Estimated by a model fitted to DFT

surrogate r2SCAN+rVV10 gives MgPd(110) grown on zinc metasilicate (110) (remark: this method failed a lab check: work of separation) a work of separation of 1.36 J/m2.
surrogate r2SCAN+rVV10 predicts that I41md NbP(001) on Pbca ZnAs(100) (remark: this method failed a lab check: work of separation) has a work of separation of 2.68 J/m2.
surrogate r2SCAN+rVV10 predicts that the magnesium(0001)/lead fluoride (111) (fluorite type) interface (remark: this method failed a lab check: a work of adhesion's change between two substrates) has a work of separation of 0.75 J/m2.
surrogate r2SCAN+rVV10 predicts that nickel(II) sulfide (11-20) grown on tin telluride (100) (remark: this method failed a lab check: work of separation) has a work of separation of 0.64 J/m2.
surrogate r2SCAN+rVV10 predicts that tin(110) grown on As2SO6(001) (remark: this method failed a lab check: work of separation) has a work of separation of 0.29 J/m2.
surrogate r2SCAN+rVV10 predicts that scandium monogermanide (001) grown on indium antimonide (110) (remark: this method failed a lab check: work of separation) has a work of separation of 1.03 J/m2.
surrogate r2SCAN+rVV10 predicts that magnesium diboride (10-11) grown on tantalum carbide (100) has a work of separation of 2.07 J/m2.
surrogate r2SCAN+rVV10 predicts that c-BN(110) grown on RbLaO2(10-14) has a work of separation of 1.4 J/m2.
surrogate r2SCAN+rVV10 gives P63mc InN(10-10) on Immm Li2PdO2(011) a work of separation of 0.98 J/m2.
surrogate r2SCAN+rVV10 gives lanthanum monoselenide (100) grown on platinum(100) a work of separation of 3.23 J/m2.
surrogate r2SCAN+rVV10 predicts that hexagonal copper aluminum oxide (10-10) grown on zinc selenide (100) has a work of separation of 0.55 J/m2.
surrogate r2SCAN+rVV10 predicts that I4/mcm Fe2B(001) on Ibam V6Si5(010) has a work of separation of 4.65 J/m2.
surrogate r2SCAN+rVV10 gives the beryllium(0001)/magnesium fluoride (100) (rutile type) interface (remark: this method failed a lab check: a work of adhesion's change between two substrates) a work of separation of 0.26 J/m2.
surrogate r2SCAN+rVV10 gives trititanium aluminide (0001) grown on rhenium(0001) a work of separation of 5.24 J/m2.
surrogate r2SCAN+rVV10 gives titanium dioxide (112) [I4_1/amd] grown on zinc aluminum selenide (100) a work of separation of 0.74 J/m2.
surrogate r2SCAN+rVV10 predicts that P-6m2 WC(10-10) on P63mc AlN(10-10) (remark: this method failed a lab check: work of separation) has a work of separation of 2.16 J/m2.
surrogate r2SCAN+rVV10 predicts that MgSe2(100) grown on zinc fluoride (110) has a work of separation of 1 J/m2.
surrogate r2SCAN+rVV10 gives trimolybdenum silicide (110) grown on FeNi3(110) a work of separation of 5.13 J/m2.
surrogate r2SCAN+rVV10 gives Pm-3m LaPd3(111) on Pm-3m NdZn(111) a work of separation of 2.51 J/m2.
surrogate r2SCAN+rVV10 predicts that TaMoN(001) grown on platinum digermanide (110) has a work of separation of 1.38 J/m2.
surrogate r2SCAN+rVV10 predicts that Nb5N6(10-12) grown on Cu3Al(100) has a work of separation of 2.05 J/m2.
surrogate r2SCAN+rVV10 gives NbGa3(112) grown on TiGa3(112) a work of separation of 3.17 J/m2.
surrogate r2SCAN+rVV10 gives molybdenum disilicide (101) grown on holmium monotelluride (100) a work of separation of 1.78 J/m2.
surrogate r2SCAN+rVV10 predicts that TiAlN2(110) [rock salt (100)] grown on magnesium sulfide (100) (remark: this method failed a lab check: work of separation) has a work of separation of 0.64 J/m2.